Machine-learning estimates, not calculations

With surrogate r2SCAN+rVV10, we obtain for a Sr$_4$P$_2$O (101) (I4/mmm)/SnO$_2$ (101) (P4$_2$/mnm) junction a W$_{sep}$ of 1.76 J/m2.

With surrogate r2SCAN+rVV10, we obtain for a Fe (110) (Im$\bar{3}$m)/PtSn (10$\bar{1}$1) (P6$_3$/mmc) junction a W$_{sep}$ of 3.21 J/m2.

With surrogate r2SCAN+rVV10, we obtain for the Ni$_2$Si (210)–Pt (111) interface (remark: this method has passed no lab check, and failed one on pairs that react) a W$_{sep}$ of 4.21 J/m2.

Calculations on a ZnTe (110) (F$\bar{4}$3m)/InGaAs$_2$ (001) (P$\bar{4}$m2) [zincblende (100)] junction with surrogate r2SCAN+rVV10 yield a W$_{sep}$ of 0.49 J/m2.

With surrogate r2SCAN+rVV10, we obtain for a CdTe (110) (F$\bar{4}$3m)/YNiSb (100) (F$\bar{4}$3m) junction a W$_{sep}$ of 1.11 J/m2.

With surrogate r2SCAN+rVV10, we obtain for a Pt$_3$Si (10$\bar{1}$) (C2/m)/Sc$_3$InN (110) (Pm$\bar{3}$m) junction a W$_{sep}$ of 4 J/m2.

Calculations on a W (100) (Im$\bar{3}$m)/Ba$_4$Sb$_2$O (001) (I4/mmm) junction with surrogate r2SCAN+rVV10 (remark: this method failed a lab check: work of separation) yield a W$_{sep}$ of 1.58 J/m2.

Calculations on a ZnTe (110) (F$\bar{4}$3m)/CuAlSe$_2$ (101) (I$\bar{4}$2d) junction with surrogate r2SCAN+rVV10 yield a W$_{sep}$ of 0.54 J/m2.

With surrogate r2SCAN+rVV10, we obtain for a PdTe (10$\bar{1}$0) (P6$_3$/mmc)/NbIr (110) (P4/mmm) junction a W$_{sep}$ of 2.8 J/m2.

Calculations on R-3c Al2O3(01-12) on P21/m TiS3(10-1) with surrogate r2SCAN+rVV10 yield a W$_{sep}$ of 0.53 J/m2.

Calculations on a Ti$_3$Al (0001) (P6$_3$/mmc)/PrMg (110) (Pm$\bar{3}$m) junction with surrogate r2SCAN+rVV10 yield a W$_{sep}$ of 2.44 J/m2.

With surrogate r2SCAN+rVV10, we obtain for a Cu$_{15}$Si$_4$ (100) (I$\bar{4}$3d)/BaSe (100) (Fm$\bar{3}$m) junction (remark: this method failed a lab check: work of separation) a W$_{sep}$ of 0.98 J/m2.

Calculations on Immm LiC(112) on C2/m Sb2AsS2(20-1) with surrogate r2SCAN+rVV10 yield a W$_{sep}$ of 0.45 J/m2.

With surrogate r2SCAN+rVV10, we obtain for Rb₂PtCl₆ (111) (Fm-3m) deposited on Sc₂O₂S (0001) (P6₃/mmc) a W$_{sep}$ of 0.42 J/m2.

Calculations on a NiGe (011) (Pnma)/WN (0001) (P$\bar{6}$m2) junction with surrogate r2SCAN+rVV10 yield a W$_{sep}$ of 3.82 J/m2.

With surrogate r2SCAN+rVV10, we obtain for P63/mmc Co(0001) on R-3m Bi2Te2S(0001) (remark: this method failed a lab check: work of separation) a W$_{sep}$ of 0.98 J/m2.